Output of a DFT surrogate (not calculations):

* Ba₆BeNb₂Mo₃O₂₁ (space group P2₁): ML-r²SCAN+U bulk modulus 80 GPa
* Cu₅Sn₂S₇ (space group Cc): ML-r²SCAN, quasi-harmonic to first order mean linear thermal expansion at 300 K by r2SCAN 10.3 10⁻⁶/K
* TaMoN(001) (P4/nmm) deposited on MgF₂(110) (P4₂/mnm): ML-r²SCAN+rVV10 with HSE06 band edges (remark: this method failed a lab check) electron barrier 1.90 eV
* ordered InSb₀.₂₅P₀.₇₅ (space group P-43m), V_{In}⁰, In-rich growth conditions: ML-r²SCAN+rVV10 formation energy 3.51 eV